Values estimated by a neural network for possibly hypothetical materials (not calculations).

When Rh6Pt2Zn (No. 12) is calculated with ML-DFT (r2SCAN), the interband ε2 (1.25 eV) is 67.